Estimated by a model fitted to DFT

Within ML-predicted hybrid DFT (HSE06), sodium in an interstitial position adjacent to an arsenic-on-hafnium substitution in monoclinic hafnium oxide (remark: shallow levels aren't counted) is found to have a trap level Et − Ev (2+/0) of 3.06 eV.
Interstitial Fe next to interstitial K in θ-Al2O3 in C2/m was studied in ML-predicted hybrid DFT (HSE06) (remark: shallow levels aren't counted), where its trap level Et − Ev (4+/3+) equals 0.4 eV.
Interstitial C next to interstitial Ni in 4H-SiC in P63mc was studied in ML-predicted hybrid DFT (HSE06) (remark: shallow levels aren't counted), where its acceptor ionization energy (0/-) equals 2.55 eV.
A lithium-on-aluminum substitution adjacent to a barium-on-aluminum substitution in wurtzite aluminum nitride in P63mc, #186 was studied in ML-hybrid DFT (HSE06) (remark: shallow levels aren't counted), where its acceptor ionization energy (0/-) equals 1.84 eV.